Output of a DFT surrogate for real and hypothetical materials

ML-r²SCAN gives Sm and La on each other's sites in La3SmFe4O12 (Pm, #6) (charge: 0) a site-exchange energy for two neighboring atoms of 0.2 eV.
ML-r2SCAN+rVV10 gives Dy7H6N4S3 (P21, #4) a hole effective mass of 3.1 m_e.
ML-HSE06 gives Ba3Co2WO9 (P1, #1) a predicted band gap E_g of 2.6 eV.
ML-r²SCAN predicts that the (130) facet of CaHg8Cd7S16 (C2/m, #12) has a surface formation energy of 0.3 J m⁻².
ML-r2SCAN+rVV10 with HSE06 band edges predicts that an Al_{Mg} center in MgCdZn2Te4 (I-42m, #121) (in the growth environment that most promotes this defect) (remark: further charges may be stable) has a defect formation enthalpy with the Fermi energy at midgap of 0.0 eV.
ML-HSE06 gives RbLaS2 (R-3m) an optical permittivity ε_opt of 4.2.
ML-PBEsol predicts that the (100) surface of Sc3O4 (Fd-3m) has a WF of 2.7 eV.
ML-PBEsol predicts that Ba4SrBe2Cd3O10 (P63, #173) has a K_0 of 83 GPa.
ML-HSE06 gives TlY4AgO8 (Cmmm) a predicted band gap E_g of 2.2 eV.
ML-HSE06 + spin-orbit coupling predicts that the Ga0.1875In0.8125As/In0.25Al0.75As0.5Sb0.5 heterojunction (substrate: InP(001)) (remark: this method failed a lab check) has a hole barrier from In0.8125Ga0.1875As into In0.25Al0.75As0.5Sb0.5 of -0.1 eV.
ML-r2SCAN+rVV10 predicts that the (031) surface of Mg3CdO4 (Pmn21) has an ionization potential (IP) of 5.6 eV.
ML-HSE06 gives silicon aluminum oxynitride glass (Si0.69Al0.31O1.144N0.467) (remark: a learned potential made the glass) a predicted electronic band gap taking tail states into account of 4.7 eV.